Values estimated by a neural network (not simulated directly):

When Tc4Ru3Ga2 [P-1] is calculated with ML-r²SCAN, the magnitude of the spin polarization at the Fermi level is 1.0 %.
When Fe64RhAs63 [Pm-3m, cubic] is calculated with ML-r²SCAN, the magnitude of the spin polarization at the Fermi level is 0.9 %.
When LiCo2Ca [I4/mmm] is calculated with ML-r²SCAN, the magnitude of the spin polarization at the Fermi level is 8.9 %.
When NbV2S4 [P2_1/m, monoclinic] is calculated with ML-r²SCAN+rVV10, the magnitude of the spin polarization at the Fermi level is 0.4 %.
When Sr2CaSi6Ir2Au4 [P63mc] is calculated with ML-r²SCAN, the magnitude of the spin polarization at the Fermi level is 4.0 %.
We ran ML-r²SCAN on Co3Cu4 [I4/mmm, tetragonal] and found that its magnitude of the spin polarization at the Fermi level is 38.4 %.
We ran ML-r²SCAN on Ni4CoPt3 [P4mm, tetragonal] and found that its magnitude of the spin polarization at the Fermi level is 62.2 %.
We ran ML-r²SCAN on Hf8Ti3AlRu12 [Pmna, orthorhombic] and found that its magnitude of the spin polarization at the Fermi level is 4.9 %.